| compound | symmetry | system | theory | remark | result |
|---|---|---|---|---|---|
| PbCuAsS3 | Pmn21 | S vacancy | ML-r2SCAN+rVV10 with HSE06 band edges | further charges may be stable | transition level above valence band (0/-1) 1.38 eV |
| I41/amd Mo2N(001) on Pnma SrCaSn(001), fit 3 | - | - | ML-r2SCAN+rVV10 | this method failed a lab check | work of separation 1.62 J/m² |
| Y$_{12}$Si$_3$Bi$_8$Sb | P2$_1$/m | - | ML-r2SCAN+rVV10 | - | shear modulus 39.0 GPa |
| Ba$_4$Mg$_4$Te$_7$Se | I4/mcm | - | ML-r2SCAN meta-GGA | - | electronic permittivity by r2SCAN 6.04 |
| Ba0.5Pb0.5Hf0.25Sn0.75O3/LaScO3 on BaSn0.75Ti0.25O3(001) | - | - | an ML model of a dielectric-dependent hybrid+SOC | this method failed a lab check | hole barrier from the first layer into the second 0.03 eV |
| amorphous SiO$_2$/HfO$_2$ gate stack with 10.9×10¹⁴ cations/cm² in its 50% Ge–50% Ce oxide dipole layer | - | - | ML-r2SCAN meta-GGA | a learned potential made the glass; this method failed a lab check; the HfO2 is largely crystalline | threshold shift -0.404 V |
| (Zr$_{0.42}$Ge$_{0.34}$Hf$_{0.24}$)O$_2$ glass | - | - | ML-r2SCAN+rVV10 | a learned potential made the glass | Young's modulus 113 GPa |
| Sr$_2$PtZnSn$_2$ | P$\bar{6}$m2 | - | ML-r2SCAN meta-GGA | - | resistivity at 300 K 32.9 μΩ cm |
| Si-Te-Ge-As glass (26 at.% Te, 20 at.% Ge and 5 at.% As, balance Si) | - | - | ML-r2SCAN+rVV10 | a learned potential made the glass | Young's modulus 54 GPa |
| I$\bar{4}$2d CuInSe$_2$(110) covered by I4/mmm BaO$_2$(001) | - | - | ML-r2SCAN+rVV10 | this method failed a lab check | work of separation 0.43 J/m² |
| Fm$\bar{3}$m PrH$_2$(111)/R3m GeTe(11$\bar{2}$0) interface | - | - | ML-r2SCAN+rVV10 with HSE06 band edges | this method failed a lab check; 4f levels left out | electron barrier 0.35 eV |
| MnAl$_2$ | Fddd | - | ML-r2SCAN meta-GGA | - | plasma frequency 2.71 eV |
| Cu$_3$NiO$_4$ | P2$_1$/c | - | ML-r2SCAN+U and HSE06 | - | static permittivity 10.5 |
| Zn$_2$Ni$_2$Se$_3$O | Cm | - | ML-GW (G0W0@HSE06) | - | estimated band gap 1.34 eV |
| I4/mmm Hf3Te2(001) on Pbcn CaB2O4(101) | - | - | ML-r2SCAN+rVV10 with HSE06 band edges | this method failed a lab check | electron barrier 3.20 eV |
| Si$_{21.1}$Al$_{11.2}$Y$_{5.6}$Ti$_2$O$_{37.9}$N$_{22.3}$ glass | - | - | an ML model of a learned potential | - | density 3.22 g/cm³ |
| tetragonal Ni10ErSi2 | P4/nmm | - | ML-HSE06 hybrid DFT | 4f levels left out | estimated band gap 0.00 eV |
| NaPPdO5 | P-1 | - | ML-r2SCAN meta-GGA | - | estimated band gap 0.78 eV |
| MgZnTe2 | P-4m2 | Li on Zn's site | ML-HSE06 hybrid DFT | further charges may be stable | transition level above valence band (0/-1) 0.18 eV |
| SiGe (Ge fraction 0.90625)/InGaAs (In fraction 0.75) heterojunction grown on GaAs(001) | - | - | ML-HSE06+SOC | this method failed a lab check | electron barrier from the first layer into the second -0.50 eV |
| CdSSe (Se fraction 0.6875)/In$_{0.3125}$Ga$_{0.6875}$As$_{0.625}$Sb$_{0.375}$ heterojunction grown on AlAs(001) | - | - | ML-HSE06+SOC | this method failed a lab check | electron barrier from the first layer into the second 0.47 eV |
| Zr$_{12}$Au$_4$C$_9$Bi$_6$ (10$\bar{1}$1) surface | P$\bar{3}$1m | - | ML-r2SCAN meta-GGA | - | surface energy 1.07 J/m² |
| Mg$_{17}$Te$_{24}$ | Cm | - | ML-r2SCAN+U | - | shear modulus 12.3 GPa |
| Hf$_3$IrAu$_2$ (001) surface | Amm2 | - | ML-r2SCAN meta-GGA | - | work function 4.16 eV |
| ZnTiSe$_3$ (0001) surface | R$\bar{3}$ | from the bulk band edges | ML-HSE06 hybrid DFT | - | ionization potential 6.01 eV |
| RbYBe$_2$F$_8$ | C2/m | - | ML-r2SCAN meta-GGA | without LO-TO splitting | top optical phonon 918 cm⁻¹ |
| C$_4$H$_{17}$N$_8$O$_4$PS$_2$ (001) surface | P$\bar{1}$ | from the bulk band edges | ML-r2SCAN meta-GGA | - | ionization potential 5.92 eV |
| YAsO$_4$ | Cmcm | - | ML-r2SCAN meta-GGA | - | mean electron mass 0.53 electron masses |
| ZrPt$_3$/AlGaN$_2$(0001) | - | - | ML-r2SCAN meta-GGA | - | interface energy 1.46 J/m² |
| Pd$_6$Zn$_3$In | P2$_1$/m | - | ML-r2SCAN meta-GGA | - | estimated band gap 0.00 eV |
| Ba2LaRh | P4/nmm | (201) surface | ML-r2SCAN+rVV10 | - | work function 2.43 eV |
| RbAl$_3$Cu$_2$SiTe$_8$ | P312 | Cu vacancy (V$_{Cu}$) diffusion, ion charge: 1, path: the easiest | ML-HSE06 on a learned potential's paths | - | migration barrier 0.78 eV |